# A fitted model's guesses for materials that may not exist (not simulated directly)

amorphous Sn0.9Si0.1O2/monolayer WSe2 was studied in ML-r2SCAN with hybrid band edges (remark: a learned potential made the glass; this method failed a lab check), where its conduction band offset (barrier for electrons) equals -1.85 eV.

amorphous Al0.5Hf0.5O1.07N0.46 on monolayer MoS2 was studied in ML-r2SCAN with hybrid band edges (remark: a learned potential made the glass; this method failed a lab check), where its conduction band offset (barrier for electrons) equals 1.95 eV.

amorphous Ta0.7P0.3O2.5/InAs was studied in ML-r2SCAN with hybrid band edges (remark: a learned potential made the glass; this method failed a lab check), where its conduction band offset (barrier for electrons) equals 2.76 eV.

amorphous Si0.8Nb0.2O1.8N0.2/GaN was studied in ML-r2SCAN with hybrid band edges (remark: a learned potential made the glass; this method failed a lab check), where its conduction band offset (barrier for electrons) equals 2.15 eV.

Within ML-r2SCAN with hybrid band edges, amorphous Si0.9Dy0.1O1.95/GaN (remark: a learned potential made the glass; this method failed a lab check; 4f levels left out) is found to have a conduction band offset (barrier for electrons) of 3.78 eV.

amorphous Pr0.6Bi0.4O1.5/SiGe was studied in ML-r2SCAN with hybrid band edges (remark: a learned potential made the glass; this method failed a lab check; 4f levels left out), where its conduction band offset (barrier for electrons) equals 1.19 eV.

Within ML-r2SCAN with hybrid band edges, amorphous Ga0.8Tm0.2O1.5/GaN (remark: a learned potential made the glass; this method failed a lab check; 4f levels left out) is found to have a conduction band offset (barrier for electrons) of 0.61 eV.

Within ML-r2SCAN with hybrid band edges, amorphous La0.9Y0.1O1.5 on GaAs (remark: a learned potential made the glass; this method failed a lab check) is found to have a conduction band offset (barrier for electrons) of 1.92 eV.

Within ML-r2SCAN with hybrid band edges, amorphous Al0.9Zr0.1O1.55/monolayer WS2 (remark: a learned potential made the glass; this method failed a lab check) is found to have a conduction band offset (barrier for electrons) of 1.94 eV.

Within ML-r2SCAN with hybrid band edges, amorphous Hf0.7P0.3O2.15/GaSb (remark: a learned potential made the glass; this method failed a lab check) is found to have a conduction band offset (barrier for electrons) of 2.85 eV.

Within ML-r2SCAN with hybrid band edges, amorphous Nd0.8Si0.2O1.6/4H-SiC (remark: a learned potential made the glass; this method failed a lab check; 4f levels left out) is found to have a conduction band offset (barrier for electrons) of 0.69 eV.

amorphous P0.8B0.2O2.3/GaN was studied in ML-r2SCAN with hybrid band edges (remark: a learned potential made the glass; this method failed a lab check), where its conduction band offset (barrier for electrons) equals 4.89 eV.

Within ML-r2SCAN with hybrid band edges, amorphous La2Si2O7/monolayer WS2 (remark: a learned potential made the glass; this method failed a lab check) is found to have a conduction band offset (barrier for electrons) of 3.00 eV.

Within ML-r2SCAN with hybrid band edges, amorphous Mg0.7Ti0.3O0.95N0.24/4H-SiC (remark: a learned potential made the glass; this method failed a lab check) is found to have a conduction band offset (barrier for electrons) of -0.17 eV.

Within ML-r2SCAN with hybrid band edges, amorphous In2Si2O7/GaN (remark: a learned potential made the glass; this method failed a lab check) is found to have a conduction band offset (barrier for electrons) of 0.28 eV.

Within ML-r2SCAN with hybrid band edges, amorphous AlScO3/Ge (remark: a learned potential made the glass; this method failed a lab check) is found to have a conduction band offset (barrier for electrons) of 2.88 eV.

amorphous Al0.8Hf0.2O0.97N0.42/monolayer WS2 was studied in ML-r2SCAN with hybrid band edges (remark: a learned potential made the glass; this method failed a lab check), where its conduction band offset (barrier for electrons) equals 1.64 eV.

amorphous Zn0.6Al0.4O0.73N0.31/GaN was studied in ML-r2SCAN with hybrid band edges (remark: a learned potential made the glass; this method failed a lab check), where its conduction band offset (barrier for electrons) equals 0.34 eV.

amorphous Si0.7Zr0.3O2/monolayer WSe2 was studied in ML-r2SCAN with hybrid band edges (remark: a learned potential made the glass; this method failed a lab check), where its conduction band offset (barrier for electrons) equals 1.75 eV.

amorphous Y0.6Zr0.4O1.7 on monolayer MoS2 was studied in ML-r2SCAN with hybrid band edges (remark: a learned potential made the glass; this method failed a lab check), where its conduction band offset (barrier for electrons) equals 3.10 eV.

Within ML-r2SCAN with hybrid band edges, amorphous Ga0.8Zr0.2O1.6/4H-SiC (remark: a learned potential made the glass; this method failed a lab check) is found to have a conduction band offset (barrier for electrons) of -0.51 eV.

Within ML-r2SCAN with hybrid band edges, amorphous La0.7Si0.3O1.65 on AlGaAs2 (remark: a learned potential made the glass; this method failed a lab check) is found to have a conduction band offset (barrier for electrons) of 1.78 eV.

amorphous Ga2Si2O7/Ge was studied in ML-r2SCAN with hybrid band edges (remark: a learned potential made the glass; this method failed a lab check), where its conduction band offset (barrier for electrons) equals 2.15 eV.

amorphous Ta0.8Si0.2O1.46N0.63/AlGaAs2 was studied in ML-r2SCAN with hybrid band edges (remark: a learned potential made the glass; this method failed a lab check), where its conduction band offset (barrier for electrons) equals 0.13 eV.

Within ML-r2SCAN with hybrid band edges, amorphous Sc0.9Hf0.1O1.55 on monolayer WS2 (remark: a learned potential made the glass; this method failed a lab check) is found to have a conduction band offset (barrier for electrons) of 2.33 eV.

Within ML-r2SCAN with hybrid band edges, amorphous SiO0.44N1.04/InP (remark: a learned potential made the glass; this method failed a lab check) is found to have a conduction band offset (barrier for electrons) of 3.19 eV.

Within ML-r2SCAN with hybrid band edges, amorphous Sn0.8La0.2O1.9 on 4H-SiC (remark: a learned potential made the glass; this method failed a lab check) is found to have a conduction band offset (barrier for electrons) of -1.63 eV.

amorphous Al0.5Ti0.5O1.27N0.32 on monolayer WSe2 was studied in ML-r2SCAN with hybrid band edges (remark: a learned potential made the glass; this method failed a lab check), where its conduction band offset (barrier for electrons) equals 0.10 eV.

Within ML-r2SCAN with hybrid band edges, amorphous Ba0.8Ho0.2O1.1 on Si (remark: a learned potential made the glass; this method failed a lab check; 4f levels left out) is found to have a conduction band offset (barrier for electrons) of 0.89 eV.

amorphous Si0.9Al0.1O1.19N0.51 on Si was studied in ML-r2SCAN with hybrid band edges (remark: a learned potential made the glass; this method failed a lab check), where its conduction band offset (barrier for electrons) equals 2.45 eV.

amorphous SrHfO3/4H-SiC was studied in ML-r2SCAN with hybrid band edges (remark: a learned potential made the glass; this method failed a lab check), where its conduction band offset (barrier for electrons) equals 0.20 eV.

amorphous Mg0.8Ba0.2O/InAlAs2 was studied in ML-r2SCAN with hybrid band edges (remark: a learned potential made the glass; this method failed a lab check), where its conduction band offset (barrier for electrons) equals 1.47 eV.